Estimated by a model fitted to DFT

[estimated r2SCAN+rVV10] fcc Pt(110) deposited on tetragonal TiGa3(001): work of separation = 4.9 J/m²
[estimated r2SCAN+rVV10] tetragonal Nb3Si(110) deposited on B2 VTc(110): work of separation = 5.2 J/m²
[estimated r2SCAN+rVV10] A15 Nb3Au(111) deposited on cubic FeRh(111): work of separation = 4.5 J/m²
[estimated r2SCAN+rVV10] hexagonal Nb2GaC(0001) deposited on trigonal SnS2(0001) (remark: this method failed a lab check: work of separation): work of separation = 3.8 J/m²
[estimated r2SCAN+rVV10] fcc Al(100) deposited on trigonal Ti2O(01-11): work of separation = 2.6 J/m²
[estimated r2SCAN+rVV10] L12 VRh3(110) deposited on hexagonal Zr(10-10): work of separation = 5.6 J/m²
[estimated r2SCAN+rVV10] C15 YNi2(100) deposited on hexagonal V2AlC(0001): work of separation = 4.1 J/m²
[estimated r2SCAN+rVV10] orthorhombic CoGe2(111) deposited on tetragonal Zr3Te(110): work of separation = 4.2 J/m²
[estimated r2SCAN+rVV10] interface between Ca(001) and OsO2(110) (rutile type) (remark: this method has passed no lab check, and failed one on pairs that react): work of separation = 3.3 J/m²
[estimated r2SCAN+rVV10] Fm-3m LiI(110) on R-3m RbLuSe2(10-14): work of separation = 0.5 J/m²
[estimated r2SCAN+rVV10] Ce(111) on CaSnO3(001) (orthorhombic perovskite structure) (remark: this method failed a lab check: a work of adhesion's change between two substrates): work of separation = 3.7 J/m²
[estimated r2SCAN+rVV10] hexagonal SrPd5(0001) deposited on rutile RuO2(101): work of separation = 2.2 J/m²
[estimated r2SCAN+rVV10] P63/mmc Ti(0001) on F-43m InP(100) (remark: this method failed a lab check: work of separation): work of separation = 3.5 J/m²
[estimated r2SCAN+rVV10] interface between Y(0001) and CaTiO3(001) (orthorhombic perovskite type) (remark: this method failed a lab check: a work of adhesion's change between two substrates): work of separation = 2.2 J/m²
[estimated r2SCAN+rVV10] TiSi2(010) (Cmcm) deposited on tetragonal CuMnAs(001): work of separation = 3.2 J/m²
[estimated r2SCAN+rVV10] interface between Ag(111) and KBr(001) (rock salt type) (remark: this method failed a lab check: a work of adhesion's change between two substrates): work of separation = 0.4 J/m²